{"compound": "NaCaSb", "space_group": "P-62m, hexagonal", "method": "ML-r2SCAN+rVV10", "vibrational free energy (1000 K) [meV/atom]": -442}
{"compound": "Ba3InCrO6", "space_group": "R-3c, rhombohedral", "method": "ML-r2SCAN+U", "vibrational free energy (1000 K) [meV/atom]": -291}
{"compound": "BaGeCs3Ga9", "space_group": "Fm-3m", "method": "ML-r2SCAN", "vibrational free energy (1000 K) [meV/atom]": -515}
{"compound": "cesium tantalate", "space_group": "Amm2, orthorhombic", "method": "ML-r2SCAN", "vibrational free energy (1000 K) [meV/atom]": -280}
{"compound": "NaCuAs2", "space_group": "I-42d", "method": "ML-r2SCAN", "vibrational free energy (1000 K) [meV/atom]": -439}
{"compound": "FeAlF5", "space_group": "Immm, orthorhombic", "method": "ML-r2SCAN+U", "vibrational free energy (1000 K) [meV/atom]": -239}
{"compound": "Rb2Li2NpTe4", "space_group": "C2/m", "method": "ML-r2SCAN+rVV10", "vibrational free energy (1000 K) [meV/atom]": -498}
{"compound": "AgScZrS4", "space_group": "Imma, orthorhombic", "method": "ML-r2SCAN", "vibrational free energy (1000 K) [meV/atom]": -360}
{"compound": "Rb2Zr(BrO3)6", "space_group": "P21/c, monoclinic", "method": "ML-r2SCAN", "vibrational free energy (1000 K) [meV/atom]": -277}
{"compound": "Cs4Ba3SrAs4S16", "space_group": "Fmmm, orthorhombic", "method": "ML-r2SCAN+rVV10", "vibrational free energy (1000 K) [meV/atom]": -432}
{"compound": "BaAgAs", "space_group": "Pnma, orthorhombic", "method": "ML-r2SCAN", "vibrational free energy (1000 K) [meV/atom]": -530}
{"compound": "CuAlCr4Se8", "space_group": "F-43m, cubic", "method": "ML-r2SCAN+rVV10", "vibrational free energy (1000 K) [meV/atom]": -363}
{"compound": "CaYMgAl2Si3O12(OH)", "space_group": "P21/m, monoclinic", "method": "ML-r2SCAN", "vibrational free energy (1000 K) [meV/atom]": -119}
{"compound": "BaAu2VS4", "space_group": "I222, orthorhombic", "method": "ML-r2SCAN+rVV10", "vibrational free energy (1000 K) [meV/atom]": -441}
{"compound": "Ag2MgSiTe3S", "space_group": "Cm, monoclinic", "method": "ML-r2SCAN+rVV10", "vibrational free energy (1000 K) [meV/atom]": -461}
{"compound": "Sr6BeGeAs3N11", "space_group": "R3m, rhombohedral", "method": "ML-r2SCAN", "vibrational free energy (1000 K) [meV/atom]": -243}
{"compound": "CeTh7O16", "space_group": "Fm-3m, cubic", "method": "ML-r2SCAN", "vibrational free energy (1000 K) [meV/atom]": -255}
{"compound": "AgSr3SbO6", "space_group": "R-3c", "method": "ML-r2SCAN", "vibrational free energy (1000 K) [meV/atom]": -299}
{"compound": "Sr8Hf3Ge5O24", "space_group": "I4/mmm, tetragonal", "method": "ML-r2SCAN", "vibrational free energy (1000 K) [meV/atom]": -238}
{"compound": "MnPtScO6", "space_group": "P-31c, trigonal", "method": "ML-r2SCAN+U", "vibrational free energy (1000 K) [meV/atom]": -186}
{"compound": "K3B5O8(OH)2", "space_group": "C2", "method": "ML-r2SCAN", "vibrational free energy (1000 K) [meV/atom]": -94}
{"compound": "Y4SiGe3", "space_group": "P4/mmm", "method": "ML-r2SCAN", "vibrational free energy (1000 K) [meV/atom]": -409}
{"compound": "Mg2Mn3O8", "space_group": "P-42m", "method": "ML-r2SCAN+U", "vibrational free energy (1000 K) [meV/atom]": -148}
{"compound": "NdScCu3S2", "space_group": "R-3m, rhombohedral", "method": "ML-r2SCAN", "vibrational free energy (1000 K) [meV/atom]": -393}